- orthorhombic Ca28 Ga11 (Imm2, no. 44): ML-r²SCAN rigidity modulus 18.6 GPa
- hexagonal Al1 Cd1 La3 Se7 (P6_3, no. 173), Se vacancy (V_Se) diffusion, ion charge: -2, path: the easiest: ML-r2SCAN on a learned potential's paths E_mig 0.86 eV
- amorphous As35Ge31Se26S8: ML-r2SCAN with HSE06's shift (remark: a learned potential made the glass; this method failed a lab check) estimated Tauc band gap 0.95 eV
- tetragonal Ga3 Ni1 Pd2 (P4/mmm, no. 123): ML-r²SCAN electron-phonon resistivity at 300 K 15.6 μΩ·cm
- orthorhombic Cu1 Ga1 K1 S1 (I2_12_12_1, no. 24): ML-r²SCAN static dielectric constant ε0 12.2
- trigonal Ni5 Pt1 (0001) surface (P-3m1, no. 164): ML-RPBE RPBE ΔE_ads(*H) -0.33 eV
- Al with La in solid solution (650 K): ML-r²SCAN grain boundary segregation free energy -1.80 eV
- monoclinic Ga1 S2 Te3 Y6 (10-1) surface (C2/m, no. 12): ML-r2SCAN+rVV10 vacuum work function 3.08 eV
- trigonal Hf3 P4 Sc2 (P-3m1, no. 164): ML-r²SCAN (remark: without LO-TO splitting) top zone-centre optical mode 375 cm-1
- HfSiO4 covered by crystalline Si3HfN4: ML-r²SCAN (remark: a learned potential made the glass) ideal work of separation with unrelaxed surfaces 1.64 J/m2
- amorphous Hf0.7Al0.3O1.35N0.34 on GaN: ML-r2SCAN with hybrid band edges (remark: a learned potential made the glass; this method failed a lab check) CBO (Hf0.7Al0.3O1.35N0.34 − GaN) 1.53 eV
- hexagonal Gd1 Se1 Te1 Tl1 (P6_3mc, no. 186): ML-r2SCAN+rVV10 estimated energy gap 1.14 eV
- Si0.46La0.34Pb0.2Ox glass: ML-r2SCAN+rVV10 (remark: a learned potential made the glass) modulus of elasticity in tension 61 GPa
- monoclinic C4H8N2O (P2_1/c, no. 14): ML-r2SCAN+rVV10 me* 3.9 m0
- RbGaTe2 (I4/mcm), (001) surface: ML-r²SCAN IP 3.84 eV
- amorphous Si88Y12 oxide: ML-HSE (remark: a learned potential made the glass) estimated energy gap including band tails 6.11 eV